## orthorhombic NiCrTiSe₄ (No. 74)
ML-r2SCAN meta-GGA results
universal anisotropy index: 0.156

## Sn3B9Mo6W7Au2 (Cmcm)
ML-r2SCAN meta-GGA results
universal anisotropy index: 0.81

## Co3RhPd2In3 (P-62m)
ML-r2SCAN meta-GGA results
universal anisotropy index: 0.81

## orthorhombic LiCa₂LaSiBi₆ (No. 63)
ML-r2SCAN+rVV10 results
universal anisotropy index: 1.19

## orthorhombic Ac₃RhO₆ (No. 64)
ML-r2SCAN meta-GGA results
universal anisotropy index: 1.16

## tetragonal TiFe₂Cu (No. 123)
ML-r2SCAN meta-GGA results
universal anisotropy index: 2.47

## monoclinic CaYFeNbO₆ (No. 7)
ML-r2SCAN+U results
universal anisotropy index: 0.155

## tetragonal Ca₂Cu₃ZnAl₄ (No. 115)
ML-r2SCAN meta-GGA results
universal anisotropy index: 0.39